Tl2NiTeO6 (P-31c, no. 163) by ML-r²SCAN+U+rVV10 → mean atomic volume 14.3 Å³/atom
Sr3Ga6Ge2O16 (C2, no. 5) by ML-r2SCAN → mean atomic volume 13.9 Å³/atom
BaB2Se4 (R-3, no. 148) by ML-r²SCAN+rVV10 → mean atomic volume 26.9 Å³/atom
Ba6CaIn4Fe4 (P4mm, no. 99) by ML-r2SCAN → mean atomic volume 33.9 Å³/atom
C15H15IN2O3 (P-1, no. 2) by ML-r²SCAN+rVV10 → mean atomic volume 9.99 Å³/atom
Na9La5CuTeO15 (P21/c) by ML-r2SCAN → mean atomic volume 14.6 Å³/atom
Zr2WPd3 (R-3, no. 148) by ML-r2SCAN → mean atomic volume 17.1 Å³/atom
Tl2Zr(LiO3)2 (R-3m, no. 166) by ML-r²SCAN+rVV10 → mean atomic volume 12.6 Å³/atom
In3GaFe4Co8O20 (Cc, no. 9) by ML-HSE06 → mean atomic volume 11.1 Å³/atom
Sr18Ge2P15Se3 (P4/n, no. 85) by ML-r²SCAN+rVV10 → mean atomic volume 27.2 Å³/atom
cesium nickel chloride (P63/mmc, no. 194) by ML-r²SCAN+U → mean atomic volume 26.9 Å³/atom
Sr2Au3Ga4Sb (P-4m2, no. 115) by ML-r2SCAN → mean atomic volume 22.4 Å³/atom